Surrogate-model predictions

- cubic Ca₃BiN(110) with a tetragonal TaO₂(100) overlayer: ML-predicted r²SCAN+rVV10 (remark: this method failed a lab check: work of separation) work per unit area to separate the interface into two free surfaces 1.06 J/m2
- Pm-3m HoRh(111) on I4/mcm Ir3Si(110): ML-predicted r²SCAN+rVV10 work per unit area to separate the interface into two free surfaces 4.43 J/m2
- orthorhombic ZnAs(001) with a wurtzite-derived Mg₂PN₃(100) overlayer: ML-predicted r²SCAN+rVV10 work per unit area to separate the interface into two free surfaces 0.85 J/m2
- cubic C(110) with a cubic PtAl(110) overlayer: ML-predicted r²SCAN+rVV10 (remark: this method failed a lab check: work of separation) work per unit area to separate the interface into two free surfaces 3.67 J/m2
- hexagonal ScB₂(0001) with a tetragonal TiAl(101) overlayer: ML-predicted r²SCAN+rVV10 work per unit area to separate the interface into two free surfaces 5.61 J/m2
- body-centered cubic Na(100) with a tetragonal TaO₂(100) overlayer: ML-predicted r²SCAN+rVV10 work per unit area to separate the interface into two free surfaces 0.81 J/m2
- orthorhombic CaTi₂O₄(001) with a hexagonal NbSe₂(0001) overlayer: ML-predicted r²SCAN+rVV10 work per unit area to separate the interface into two free surfaces 1.83 J/m2
- orthorhombic PtO₂(010) with a face-centered cubic Pt(100) overlayer: ML-predicted r²SCAN+rVV10 (remark: this method failed a lab check: work of separation) work per unit area to separate the interface into two free surfaces 2.62 J/m2
- Cmcm YGe(010) on P4/mmm CuAu(110): ML-predicted r²SCAN+rVV10 work per unit area to separate the interface into two free surfaces 2.47 J/m2
- orthorhombic YF₃(010) with a cubic Cu₃VS₄(110) overlayer: ML-predicted r²SCAN+rVV10 work per unit area to separate the interface into two free surfaces 0.46 J/m2
- P63/mcm Mn5Ge3(10-10) on Pm-3m CsAu(110): ML-predicted r²SCAN+rVV10 (remark: this method failed a lab check: work of separation) work per unit area to separate the interface into two free surfaces 0.92 J/m2
- orthorhombic Ag₂BaSnS₄(010) with a cubic GaAs(111)B overlayer: ML-predicted r²SCAN+rVV10 work per unit area to separate the interface into two free surfaces 0.62 J/m2
- Fd-3m SrPd2(111) on R-3m AgScO2(0001): ML-predicted r²SCAN+rVV10 (remark: this method failed a lab check: work of separation) work per unit area to separate the interface into two free surfaces 3.35 J/m2
- rhombohedral SrUO₄(011̄2) with an orthorhombic Au₂O₃(100) overlayer: ML-predicted r²SCAN+rVV10 work per unit area to separate the interface into two free surfaces 1.47 J/m2
- F-43m CuI(110) on P-4m2 InGaAs2(112) [zincblende (110)]: ML-predicted r²SCAN+rVV10 work per unit area to separate the interface into two free surfaces 0.89 J/m2
- β-Zr₂N₂S(0001) with a tetragonal CrO₂(110) overlayer: ML-predicted r²SCAN+rVV10 (remark: this method failed a lab check: work of separation) work per unit area to separate the interface into two free surfaces 1.27 J/m2
- tetragonal BaTe₃(100) with a B3 BeTe(111)B overlayer: ML-predicted r²SCAN+rVV10 work per unit area to separate the interface into two free surfaces 0.36 J/m2
- C2/m Ni3Sn4(20-1) on I41/amd Sn(110): ML-predicted r²SCAN+rVV10 work per unit area to separate the interface into two free surfaces 1.99 J/m2
- monoclinic HfSe₃(001) with a CaCu5-type ThIr₅(0001) overlayer: ML-predicted r²SCAN+rVV10 (remark: this method failed a lab check: work of separation) work per unit area to separate the interface into two free surfaces 2.07 J/m2
- Ir(001) on B-ended AlB2(0001) (aluminium diboride structure): ML-predicted r²SCAN+rVV10 (remark: this method has passed no lab check, and failed one on pairs that react) reversible work per unit area to separate the interface into two free surfaces 4.55 J/m2
- F-43m SiC(110) on F-43m CdTe(110): ML-predicted r²SCAN+rVV10 work per unit area to separate the interface into two free surfaces 0.94 J/m2
- TiAl3-type NbGa₃(001) with a cubic TbHg(111) overlayer: ML-predicted r²SCAN+rVV10 work per unit area to separate the interface into two free surfaces 2.63 J/m2
- tetragonal GeO₂(110) with an orthorhombic Nb₃B₄(001) overlayer: ML-predicted r²SCAN+rVV10 (remark: this method failed a lab check: work of separation) work per unit area to separate the interface into two free surfaces 2.44 J/m2
- rhombohedral Sr₂NBr(101̄4) with an orthorhombic CoB(110) overlayer: ML-predicted r²SCAN+rVV10 (remark: this method failed a lab check: work of separation) work per unit area to separate the interface into two free surfaces 1.82 J/m2